compound	symmetry	system	functional	remark	charge-state transition level (+/0) referenced to the VBM [eV]
BiCrBPTe6	P1, triclinic	substitutional sulfur on the phosphorus site (S_{P})	ML-r2SCAN+rVV10 with HSE06 band edges	further charges may be stable	0.47
SnSi2O6	P4_12_12, tetragonal	silicon interstitial (Si_{i})	ML-r2SCAN with HSE06 band edges	further charges may be stable	3.98
Sr2Bi2Se5	Pnma, orthorhombic	substitutional arsenic on the selenium site (As_{Se})	ML-r2SCAN+rVV10 with HSE06 band edges	further charges may be stable	0.34
CsErZnSe3	Cmcm, orthorhombic	zinc-on-selenium antisite (Zn_{Se})	ML-HSE06	further charges may be stable; 4f levels left out	1.61
Ga2O3 (gallium sesquioxide)	C2/m, monoclinic	substitutional cobalt on the gallium site (Co_{Ga})	ML-r2SCAN with HSE06 band edges	further charges may be stable	1.37
LaScIn2N4	P4_2bc, tetragonal	scandium interstitial (Sc_{i})	ML-HSE06	further charges may be stable	1.64
Sr3WO6 (tristrontium tungstate)	R-3, rhombohedral	substitutional carbon on the oxygen site (C_{O})	ML-HSE06	further charges may be stable	3.29
C14H13N5O5	P-1	Cl on O's site	ML-HSE06	further charges may be stable	0.91
SrCa3Ge2	Pmc2_1, orthorhombic	substitutional tellurium on the strontium site (Te_{Sr})	ML-HSE06	further charges may be stable	0.31
BaY2ZnTe5	I4/mcm, tetragonal	vacancy on the zinc sublattice (V_{Zn})	ML-r2SCAN with HSE06 band edges	further charges may be stable	0.01
Zn2SnSiP4	I-4, tetragonal	substitutional sulfur on the silicon site (S_{Si})	ML-HSE06	further charges may be stable	0.91
TbHfTaN4	Pnma, orthorhombic	substitutional antimony on the hafnium site (Sb_{Hf})	ML-r2SCAN with HSE06 band edges	further charges may be stable; 4f levels left out	1.57
Ga3O3(PO4)	R3m, rhombohedral	substitutional chlorine on the oxygen site (Cl_{O})	ML-r2SCAN with HSE06 band edges	further charges may be stable	5.24
W3Se5S5	P1, triclinic	tungsten-on-sulfur antisite (W_{S})	ML-HSE06	further charges may be stable	0.77
AgCuS (copper silver sulfide)	Pnma, orthorhombic	substitutional zinc on the copper site (Zn_{Cu})	ML-HSE06	further charges may be stable	1.14
KCuO	I4/mmm, tetragonal	substitutional magnesium on the copper site (Mg_{Cu})	ML-DD-RSH-CAM	further charges may be stable	3.12
Zn3BeSe4	P-43m, cubic	substitutional aluminum on the beryllium site (Al_{Be})	ML-r2SCAN+rVV10 with HSE06 band edges	further charges may be stable	2.96
In3AlSb4	P-43m, cubic	antimony interstitial (Sb_{i})	ML-r2SCAN+rVV10 with HSE06 band edges	further charges may be stable	0.55
Ag2As4O11	C2/m	Mg on O's site	ML-r2SCAN with HSE06 band edges	further charges may be stable	1.70
MgZn4O5	P3m1	Zn on O's site	ML-HSE06	further charges may be stable	2.26
MgHgCd2Se4	I-42m, tetragonal	substitutional lanthanum on the mercury site (La_{Hg})	ML-r2SCAN+rVV10 with HSE06 band edges	further charges may be stable	1.61
CdGa4P4S	R3m, rhombohedral	substitutional silicon on the gallium site (Si_{Ga})	ML-r2SCAN with HSE06 band edges	further charges may be stable	2.31
Sr4TiN4	P-1	interstitial N	ML-HSE06	further charges may be stable	0.80
Ga3AlO6	C2/m, monoclinic	vacancy on the gallium sublattice (V_{Ga})	ML-r2SCAN with HSE06 band edges	further charges may be stable	1.30